At the ML-HSE06 + spin-orbit coupling level, the junction between In0.125Al0.875As0.5P0.5 and Al0.5Ga0.5As0.5Sb0.5, pseudomorphic on GaP(110) (remark: this method failed a lab check) shows an electron barrier from In0.125Al0.875As0.5P0.5 into Al0.5Ga0.5As0.5Sb0.5 of 0.02 eV.

At the ML-HSE06 + spin-orbit coupling level, the junction between GaAsSb (37.5% Sb) and InAlAs (31.25% In), pseudomorphic on InP(001) (remark: this method failed a lab check) shows an electron barrier from GaAs0.625Sb0.375 into In0.3125Al0.6875As of 0.41 eV.

According to ML-HSE06 + spin-orbit coupling, AlP/MgSe0.8125Te0.1875 on GaAs0.5P0.5(001) (remark: this method failed a lab check) has an electron barrier from AlP into MgSe0.8125Te0.1875 of 0.36 eV.

At the ML-HSE06 + spin-orbit coupling level, the junction between InAlAs (75% In) and InGaAs (75% In), pseudomorphic on AlP(110) (remark: this method failed a lab check) shows an electron barrier from In0.75Al0.25As into In0.75Ga0.25As of -0.14 eV.

According to ML-HSE06 + spin-orbit coupling, the junction between InGaAs (81.25% In) and AlP, pseudomorphic on AlAs0.77Sb0.23(110) (remark: this method failed a lab check) has an electron barrier from In0.8125Ga0.1875As into AlP of 0.35 eV.

At the ML-HSE06 + spin-orbit coupling level, the junction between AlAsSb (25% Sb) and In0.6875Al0.3125As0.1875P0.8125, pseudomorphic on InP(001) (remark: this method failed a lab check) shows an electron barrier from AlAs0.75Sb0.25 into In0.6875Al0.3125As0.1875P0.8125 of -0.11 eV.

According to ML-HSE06 + spin-orbit coupling, the junction between Zn0.5Cd0.375Mg0.125S and InGaP (18.75% In), pseudomorphic on ZnSe(001) (remark: this method failed a lab check) has an electron barrier from Zn0.5Cd0.375Mg0.125S into In0.1875Ga0.8125P of 0.33 eV.

At the ML-HSE06 + spin-orbit coupling level, the junction between In0.125Ga0.875As0.8125P0.1875 and Al0.6875Ga0.3125As0.6875Sb0.3125, pseudomorphic on Al0.9375Ga0.0625As(001) (remark: this method failed a lab check) shows an electron barrier from In0.125Ga0.875As0.8125P0.1875 into Al0.6875Ga0.3125As0.6875Sb0.3125 of 0.26 eV.

According to ML-HSE06 + spin-orbit coupling, Al0.75Ga0.25As0.6875Sb0.3125/In0.3125Al0.6875As on InP(110) (remark: this method failed a lab check) has an electron barrier from Al0.75Ga0.25As0.6875Sb0.3125 into In0.3125Al0.6875As of -0.24 eV.

According to ML-HSE06 + spin-orbit coupling, In0.5Ga0.5P/Al0.9375Ga0.0625As0.0625P0.9375 on Hg0.0625Zn0.9375S(110) (remark: this method failed a lab check) has an electron barrier from In0.5Ga0.5P into Al0.9375Ga0.0625As0.0625P0.9375 of -0.22 eV.

According to ML-HSE06 + spin-orbit coupling, the junction between SiGe (40.625% Ge) and SiGe (31.25% Ge), pseudomorphic on Si0.09375Ge0.90625(110) (remark: this method failed a lab check) has an electron barrier from Si0.59375Ge0.40625 into Si0.6875Ge0.3125 of -0.06 eV.

At the ML-HSE06 + spin-orbit coupling level, Si0.5Ge0.5/Si0.1875Ge0.8125 on Ge(110) (remark: this method failed a lab check) shows an electron barrier from Si0.5Ge0.5 into Si0.1875Ge0.8125 of 0.13 eV.

At the ML-HSE06 + spin-orbit coupling level, the junction between In0.9375Al0.0625As0.875Sb0.125 and Al0.9375Ga0.0625As0.5625P0.4375, pseudomorphic on GaAs(001) (remark: this method failed a lab check) shows an electron barrier from In0.9375Al0.0625As0.875Sb0.125 into Al0.9375Ga0.0625As0.5625P0.4375 of 0.49 eV.

At the ML-HSE06 + spin-orbit coupling level, the junction between AlGaSb (62.5% Al) and InAsSb (12.5% Sb), pseudomorphic on In0.875Al0.125As(001) (remark: this method failed a lab check) shows an electron barrier from Al0.625Ga0.375Sb into InAs0.875Sb0.125 of -1.30 eV.

According to ML-HSE06 + spin-orbit coupling, the junction between InGaAs (18.75% In) and SiGe (65.625% Ge), pseudomorphic on Si0.25Ge0.75(001) (remark: this method failed a lab check) has an electron barrier from In0.1875Ga0.8125As into Si0.34375Ge0.65625 of 0.12 eV.

At the ML-HSE06 + spin-orbit coupling level, the junction between Zn0.0625Mg0.9375S0.6875Se0.3125 and GaAs, pseudomorphic on GaAs(001) (remark: this method failed a lab check) shows an electron barrier from Zn0.0625Mg0.9375S0.6875Se0.3125 into GaAs of -0.43 eV.

According to ML-HSE06 + spin-orbit coupling, the junction between GaAsSb (25% Sb) and InAs, pseudomorphic on InAs(001) (remark: this method failed a lab check) has an electron barrier from GaAs0.75Sb0.25 into InAs of -0.27 eV.

At the ML-HSE06 + spin-orbit coupling level, the junction between Sn and GaAsP (31.25% P), pseudomorphic on GaAs0.8125P0.1875(001) (remark: this method failed a lab check) shows an electron barrier from Sn into GaAs0.6875P0.3125 of 0.31 eV.

According to ML-HSE06 + spin-orbit coupling, the junction between GaAs and InAsP (87.5% P), pseudomorphic on In0.82Al0.18As(001) (remark: this method failed a lab check) has an electron barrier from GaAs into InAs0.125P0.875 of 0.14 eV.

At the ML-HSE06 + spin-orbit coupling level, the junction between GaAs and Zn0.8125Mg0.1875S0.125Se0.875, pseudomorphic on GaAs(001) (remark: this method failed a lab check) shows an electron barrier from GaAs into Zn0.8125Mg0.1875S0.125Se0.875 of 0.13 eV.

At the ML-HSE06 + spin-orbit coupling level, Hg0.5Mg0.5S/In0.4375Al0.3125Ga0.25P on In0.125Al0.875As(001) (remark: this method failed a lab check) shows an electron barrier from Hg0.5Mg0.5S into In0.4375Al0.3125Ga0.25P of 0.83 eV.

At the ML-HSE06 + spin-orbit coupling level, the junction between ZnCdSe (50% Zn) and Al0.8125Ga0.1875As0.4375Sb0.5625, pseudomorphic on GaSb(001) (remark: this method failed a lab check) shows an electron barrier from Zn0.5Cd0.5Se into Al0.8125Ga0.1875As0.4375Sb0.5625 of 0.78 eV.

According to ML-HSE06 + spin-orbit coupling, the junction between InGaP (18.75% In) and GaAs, pseudomorphic on GaAs(001) (remark: this method failed a lab check) has an electron barrier from In0.1875Ga0.8125P into GaAs of -0.20 eV.

At the ML-HSE06 + spin-orbit coupling level, the junction between In0.8125Al0.125Ga0.0625P and In0.5Al0.5As0.6875Sb0.3125, pseudomorphic on GaAs(001) (remark: this method failed a lab check) shows an electron barrier from In0.8125Al0.125Ga0.0625P into In0.5Al0.5As0.6875Sb0.3125 of 0.05 eV.

According to ML-HSE06 + spin-orbit coupling, the junction between In0.1875Al0.625Ga0.1875P and GaAsP (6.25% P), pseudomorphic on GaAs(001) (remark: this method failed a lab check) has an electron barrier from In0.1875Al0.625Ga0.1875P into GaAs0.9375P0.0625 of 0.10 eV.

At the ML-HSE06 + spin-orbit coupling level, In0.875Ga0.125As/Zn0.3125Mg0.6875Se on In0.875Al0.125As(001) (remark: this method failed a lab check) shows an electron barrier from In0.875Ga0.125As into Zn0.3125Mg0.6875Se of 1.11 eV.

At the ML-HSE06 + spin-orbit coupling level, the junction between SiGe (53.125% Ge) and In0.0625Ga0.9375As0.6875Sb0.3125, pseudomorphic on GaAs(001) (remark: this method failed a lab check) shows an electron barrier from Si0.46875Ge0.53125 into In0.0625Ga0.9375As0.6875Sb0.3125 of 0.19 eV.

At the ML-HSE06 + spin-orbit coupling level, Al0.6875Ga0.3125As0.875P0.125/Al0.125Ga0.875As on GaAs(001) (remark: this method failed a lab check) shows an electron barrier from Al0.6875Ga0.3125As0.875P0.125 into Al0.125Ga0.875As of -0.13 eV.

According to ML-HSE06 + spin-orbit coupling, the junction between CdS0.25Se0.4375Te0.3125 and AlSb, pseudomorphic on InAs(110) (remark: this method failed a lab check) has an electron barrier from CdS0.25Se0.4375Te0.3125 into AlSb of 1.09 eV.

At the ML-HSE06 + spin-orbit coupling level, the junction between InGaAs (31.25% In) and AlAsSb (37.5% Sb), pseudomorphic on Ge(110) (remark: this method failed a lab check) shows an electron barrier from In0.3125Ga0.6875As into AlAs0.625Sb0.375 of 0.13 eV.

According to ML-HSE06 + spin-orbit coupling, the junction between GaPSb (93.75% Sb) and Al0.875Ga0.125As0.1875Sb0.8125, pseudomorphic on InAs(110) (remark: this method failed a lab check) has an electron barrier from GaP0.0625Sb0.9375 into Al0.875Ga0.125As0.1875Sb0.8125 of 0.44 eV.

At the ML-HSE06 + spin-orbit coupling level, the junction between InAsP (81.25% P) and InP, pseudomorphic on Zn0.75Cd0.25Se(001) (remark: this method failed a lab check) shows an electron barrier from InAs0.1875P0.8125 into InP of 0.09 eV.